Estimated by a model fitted to DFT

Formula, Space group, Case, Theory, Result
m-HfO2, -, complex of interstitial oxygen and substitutional lutetium on the hafnium site, surrogate HSE, binding energy E_b for (Lu_{Hf}-O_{i})′′′ formed from Lu_{Hf}′ + O_{i}′′ (positive = bound) -0.13 eV
hexagonal GaN, -, complex of the fluorine interstitial and nitrogen on the gallium site, ML-predicted HSE, binding energy E_b for Fermi level in the middle of the gap (positive = bound) 1.86 eV
β-Ga2O3, "C2/m, no. 12", complex of substitutional tellurium on the oxygen site and substitutional arsenic on the gallium site, ML-estimated HSE, binding energy E_b for neutral pair from neutral constituents (positive = bound) 0.49 eV
Ge-I, -, complex of the fluorine interstitial and substitutional tin, ML-predicted HSE, binding energy E_b for (Sn_{Ge}-F_{i})′ formed from Sn_{Ge}^× + F_{i}′ (positive = bound) -0.01 eV
2H-WS2, "P6_3/mmc, no. 194", complex of substitutional selenium on the sulfur site and substitutional gallium on the tungsten site, ML-estimated HSE, binding energy E_b for (Ga_{W}-Se_{S})^× formed from Ga_{W}^× + Se_{S}^× (positive = bound) 0.06 eV
α-Al2O3, "R-3c, no. 167", complex of substitutional lithium on the aluminum site and substitutional iron on the aluminum site, ML-predicted HSE, binding energy E_b for (Fe_{Al}-Li_{Al})^••• formed from Fe_{Al}^•• + Li_{Al}^• (positive = bound) -0.13 eV
InGaZnO4, P2/m, "Nb on In's site next to Y on In's site, an ordered alloy", ML-predicted HSE, binding energy E_b for Fermi level at the conduction band minimum (positive = bound) 0.16 eV
diamond cubic Si, Fd-3m, Na on Si's site next to interstitial Cu, surrogate HSE, binding energy E_b for neutral pair from neutral constituents (positive = bound) 1.58 eV
wurtzite AlN, -, complex of substitutional zinc on the aluminum site and substitutional silver on the aluminum site, ML-predicted HSE, binding energy E_b for neutral pair from neutral constituents (positive = bound) 0.33 eV
cubic C, "Fd-3m, no. 227", complex of substitutional yttrium and substitutional beryllium, ML-HSE, binding energy E_b for Fermi level in the middle of the gap (positive = bound) 4.01 eV
rhombohedral LaAlO3, R-3c, interstitial Mn next to interstitial N, estimated HSE, binding energy E_b for (Mn_{i}-N_{i})^× formed from Mn_{i}^• + N_{i}′ (positive = bound) 1.12 eV
anatase TiO2, I41/amd, Be on Ti's site next to interstitial N, ML-HSE, binding energy E_b for Fermi level at the host's own trapped hole's level (positive = bound) 1.27 eV